Machine-learning estimates, not calculations

GaP (F-43m), Nb migration by the vacancy mechanism, zinc-blende, on Ga's site, paired with a vacancy of Ga, charge -1 by ML-r2SCAN => migration barrier 2.2 eV
anatase titanium dioxide, Mo interstitial migration, +2 charge state by ML-estimated r2SCAN => migration barrier 1.55 eV
ordered Hf0.5Zr0.5O2 (Pc), Sc–Zn defect pair (Sc_Hf–Zn_Hf), ordered alloy structure by ML-estimated HSE06 => pair binding energy (> 0 is attractive) for Fermi level at the host's own trapped hole's level 0.63 eV
ferroelectric orthorhombic hafnium oxide, P–K defect pair (P_O–K_i) by ML-estimated HSE06 => pair binding energy (> 0 is attractive) for (P_O–K_i)²⁺ from P_O⁺ + K_i⁺ 0.22 eV
cubic gallium antimonide, Sr–Y defect pair (Sr_Ga–Y_Ga) by ML-HSE06 (remark: shallow levels aren't counted) => (−/0) charge transition level above the VBM 0.05 eV
diamond-cubic germanium, Al–Ni defect pair (Al_Ge–Ni_i) by surrogate HSE06 => pair binding energy (> 0 is attractive) for (Al_Ge–Ni_i)⁻ from Al_Ge⁻ + Ni_i⁰ 0.18 eV
wurtzite aluminum nitride (P63mc), As–C defect pair (As_N–C_i) by estimated HSE06 => pair binding energy (> 0 is attractive) for (As_N–C_i)²⁺ from As_N⁰ + C_i²⁺ 1.25 eV
cubic scandium oxide, Se–W defect pair (Se_O–W_Sc) by ML-HSE06 => pair binding energy (> 0 is attractive) for (Se_O–W_Sc)⁺ from Se_O⁰ + W_Sc⁺ 0.68 eV